Surrogate-model predictions for possibly hypothetical materials (not simulated directly)

[ML-r²SCAN] LaRbSeTe (01-12) surface [R3m]: ionization potential = 4.57 eV
[ML-r²SCAN+U, with HSE06's ε∞] NpO6Ti [P4/nmm]: total (electronic + ionic) dielectric constant = 16.7